Estimated by a model fitted to DFT

Formula  Symmetry  System  Method  Migration barrier [eV]
O2Ti  I4_1/amd  interstitial silicon (Si_{i}) diffusion, anatase, neutral  estimated DFT-r2SCAN  1.19